Sn9Ti4Mg2O28 [#7] was studied in ML-r²SCAN, quasi-harmonic to first order, where its direction-averaged linear expansion coefficient α_L(300 K) computed with the r2SCAN functional equals 5.0 ppm/K.
a film of amorphous Ti0.8Ga0.2O1.38N0.35 on GaN was studied in ML-r²SCAN with hybrid band edges (remark: a learned potential made the glass; this method failed a lab check), where its conduction-band offset ΔE_c (Ti0.8Ga0.2O1.38N0.35 relative to GaN) equals 0.41 eV.
H7C6N6O2 [P-4m2] was studied in ML-r2SCAN meta-GGA, where its estimated bandgap equals 1.87 eV.
YxBi1−xScO3 (x = 0.5)/KxAg1−xNbO3 (x = 0.5), coherently strained to (001)-oriented BiAl0.75Sc0.25O3 was studied in an ML model of a dielectric-dependent hybrid with spin–orbit coupling (remark: this method failed a lab check), where its VBO (Y0.5Bi0.5ScO3 − K0.5Ag0.5NbO3) equals 0.61 eV.